Estimated by a model fitted to DFT

ML-estimated HSE06 hybrid DFT run on w-AlN, arsenic-beryllium pair (As(N)–Be(i)) (remark: shallow levels aren't counted) finished: transition level above valence band (+4/+2) = 0.11 eV
ML-predicted r2SCAN meta-GGA run on rutile SnO2, migration of the potassium interstitial, charge state +1 finished: migration barrier = 0.37 eV